Lu$_2$Ge$_4$O$_{11}$ (P-1) was studied in ML-r2SCAN+D4, where its bulk modulus K equals 109 GPa.